Surrogate-model predictions.

At the ML-r²SCAN+rVV10 with HSE06 band edges level, the W(110)–Sr2TiO4(001) interface shows an electron barrier of -0.19 eV. At the ML-r²SCAN+rVV10 with HSE06 band edges level, the Zn(0001)–Sn-ended SrSnO3(010) interface shows an electron barrier of 0.75 eV.